Values estimated by a neural network for materials that may not exist.

When a film of BaTiO$_{3}$(110) (P4mm) on Fe(111) (Im-3m) is calculated with ML-r²SCAN+rVV10 (remark: this method failed a lab check), the work of separation (WoS) is 1.77 J/m^2.
When P42/mnm MgF2(110) on P3121 BaZnO2(10-10) is calculated with ML-r²SCAN+rVV10 (remark: this method failed a lab check), the work of separation (WoS) is 1.16 J/m^2.
We ran ML-r²SCAN+rVV10 on I41/amd ThSiO4(100) on P63/mmc MoTe2(0001) (remark: this method failed a lab check) and found that its work of separation (WoS) is 0.39 J/m^2.
When a film of NiSi$_{2}$(111) (Fm-3m) on NdZn(111) (Pm-3m) is calculated with ML-r²SCAN+rVV10 (remark: this method failed a lab check), the work of separation (WoS) is 2.78 J/m^2.